Q: What does ML-r2SCAN+rVV10 give for Fr<sub>5</sub>TlBr<sub>6</sub> [C2/m, monoclinic] (T/K = 300)?
A: The isotopically pure lattice thermal conductivity is 0.38 W/(m K).

Q: What does ML-DFT-r2SCAN give for CaSc4Si3O13 [P63] (at 300 K)?
A: The isotopically pure lattice thermal conductivity is 3.13 W/(m K).